Surrogate-model predictions

wurtzite GaN, Y incorporated on the Ga sublattice adjacent to As incorporated on the N sublattice
functional: ML-predicted hybrid DFT (HSE06)
binding energy (positive if they attract) (As_N(+1) + Y_Ga(0) + 3 h⁺ → As_N–Y_Ga(+4)): 0.01 eV

wurtzite BeO, Si incorporated on the Be sublattice adjacent to Nb incorporated on the Be sublattice
functional: ML-estimated hybrid DFT (HSE06)
binding energy (positive if they attract) (Nb_Be(0) + Si_Be(0) → Nb_Be–Si_Be(0)): 1.47 eV

AlAs [F-43m], migration of the Se interstitial, zinc-blende, +1 charge state
functional: surrogate DFT (r2SCAN)
migration barrier: 1.1 eV

ordered Hf0.5Zr0.5O2 [Pc], migration of the Mn interstitial, ordered ferroelectric, +3 charge state
functional: ML-hybrid DFT (HSE06)
migration barrier: 2.23 eV

zinc-blende GaSb, Li at an interstitial site adjacent to Sn incorporated on the Ga sublattice
functional: estimated hybrid DFT (HSE06)
binding energy (positive if they attract) (Fermi level at mid-gap): -0.24 eV

alpha-SnO, Zn incorporated on the Sn sublattice adjacent to F incorporated on the O sublattice
functional: ML-hybrid DFT (HSE06)
binding energy (positive if they attract) (Fermi level at mid-gap): 0.43 eV

alpha-Al2O3 [R-3c], C on O's site next to Lu on Al's site
functional: estimated hybrid DFT (HSE06)
remark: shallow levels aren't counted
transition level above valence band (+2/+1): 3.02 eV

Ga2O3 [C2/m], migration of the Re interstitial, β-phase, +5 charge state
functional: ML-predicted DFT (r2SCAN)
migration barrier: 1.63 eV

periclase (MgO), Mg-site vacancy adjacent to Zn incorporated on the Mg sublattice
functional: surrogate hybrid DFT (HSE06)
remark: shallow levels aren't counted
transition level above valence band (+1/0): 0.4 eV

4H-SiC, Ni at an interstitial site adjacent to Mn incorporated on the Si sublattice
functional: ML-estimated hybrid DFT (HSE06)
binding energy (positive if they attract) (Mn_Si(0) + Ni_i(0) → Mn_Si–Ni_i(0)): 0.98 eV

argutite (GeO2), Ta incorporated on the Ge sublattice adjacent to Ba incorporated on the Ge sublattice
functional: ML-predicted hybrid DFT (HSE06)
binding energy (positive if they attract) (Ba_Ge(0) + Ta_Ge(+1) → Ba_Ge–Ta_Ge(+1)): 0.58 eV

monoclinic ZrO2 [P21/c], Ti on Zr's site next to interstitial Fe
functional: ML-predicted hybrid DFT (HSE06)
remark: shallow levels aren't counted
transition level above valence band (+2/+1): 2.4 eV

polar orthorhombic HfO2 [Pca21], Sr incorporated on the Hf sublattice adjacent to Lu incorporated on the Hf sublattice
functional: estimated hybrid DFT (HSE06)
binding energy (positive if they attract) (Lu_Hf(-1) + Sr_Hf(-2) → Lu_Hf–Sr_Hf(-3)): -0.3 eV

zinc-blende GaP [F-43m], Re incorporated on the Ga sublattice adjacent to Cu incorporated on the Ga sublattice
functional: estimated hybrid DFT (HSE06)
binding energy (positive if they attract) (Cu_Ga(-1) + Re_Ga(+2) → Cu_Ga–Re_Ga(+1)): 0.79 eV

CuAu-I ordered In0.5Ga0.5As [P-4m2], Sc incorporated on the In sublattice adjacent to Al incorporated on the In sublattice, alloy in an ordered configuration
functional: ML-predicted hybrid DFT (HSE06)
binding energy (positive if they attract) (Fermi level at the conduction band's bottom): -0.05 eV

low quartz (SiO2), Sr incorporated on the Si sublattice adjacent to P incorporated on the Si sublattice
functional: surrogate hybrid DFT (HSE06)
binding energy (positive if they attract) (P_Si(+1) + Sr_Si(+1) → P_Si–Sr_Si(+2)): 0.51 eV

rutile TiO2, Te incorporated on the O sublattice adjacent to Si incorporated on the Ti sublattice
functional: surrogate hybrid DFT (HSE06)
binding energy (positive if they attract) (Si_Ti(0) + Te_O(+4) → Si_Ti–Te_O(+4)): 0.9 eV

zinc-blende Si0.5Ge0.5, Ge-site vacancy adjacent to Pt incorporated on the Ge sublattice, alloy in an ordered configuration
functional: ML-hybrid DFT (HSE06)
remark: shallow levels aren't counted
transition level above valence band (-1/-2): 0.65 eV

wurtzite ZnO, Cl incorporated on the O sublattice adjacent to As incorporated on the Zn sublattice
functional: ML-estimated hybrid DFT (HSE06)
remark: shallow levels aren't counted
transition level above valence band (+4/+2): 0.74 eV

zinc-blende GaAs [F-43m], Re incorporated on the Ga sublattice adjacent to Mo incorporated on the Ga sublattice
functional: ML-estimated hybrid DFT (HSE06)
binding energy (positive if they attract) (Fermi level at the valence band's top): -0.62 eV

zinc-blende InP [F-43m], As on In's site next to La on In's site
functional: ML-predicted hybrid DFT (HSE06)
remark: shallow levels aren't counted
transition level above valence band (+1/0): 0.83 eV

diamond cubic Si, Mn at an interstitial site adjacent to S on a lattice site
functional: estimated hybrid DFT (HSE06)
binding energy (positive if they attract) (between neutral defects): 1.5 eV

ZnTe [F-43m], migration of the Pd interstitial, zinc-blende, +1 charge state
functional: surrogate DFT (r2SCAN)
migration barrier: 0.3 eV

Y2O3 [Ia-3], migration of the S interstitial, bixbyite, neutral
functional: ML-estimated hybrid DFT (HSE06)
migration barrier: 1.31 eV

w-AlN, Zn incorporated on the Al sublattice adjacent to Si incorporated on the Al sublattice
functional: ML-hybrid DFT (HSE06)
binding energy (positive if they attract) (between neutral defects): 5.34 eV

beta-Si3N4, Fe at an interstitial site adjacent to a N antisite on the Si site
functional: ML-predicted hybrid DFT (HSE06)
remark: shallow levels aren't counted
transition level below conduction band (-1/-2): 2.21 eV

2H-WS2, S-site vacancy adjacent to B incorporated on the W sublattice
functional: estimated hybrid DFT (HSE06)
binding energy (positive if they attract) (B_W(0) + v_S(0) → B_W–v_S(0)): 1.24 eV

cubic diamond (C), Cu at an interstitial site adjacent to S on a lattice site
functional: ML-hybrid DFT (HSE06)
binding energy (positive if they attract) (Fermi level at mid-gap): 1.49 eV

Ge [Fd-3m], Ge-vacancy-assisted migration of Ge-site P, diamond-cubic, +1 charge state
functional: ML-predicted hybrid DFT (HSE06)
migration barrier: 1.4 eV

cubic Sc2O3 [Ia-3], C at an interstitial site adjacent to P incorporated on the O sublattice
functional: ML-predicted hybrid DFT (HSE06)
remark: shallow levels aren't counted
transition level above valence band (+1/-1): 3.68 eV

hexagonal La2O3 [P-3m1], Cl on O's site next to interstitial Cl
functional: ML-hybrid DFT (HSE06)
binding energy (positive if they attract) (Fermi level at mid-gap): 0.55 eV

rutile SnO2, O-site vacancy adjacent to Be incorporated on the Sn sublattice
functional: ML-hybrid DFT (HSE06)
binding energy (positive if they attract) (Be_Sn(-1) + v_O(+2) → Be_Sn–v_O(+1)): 2.24 eV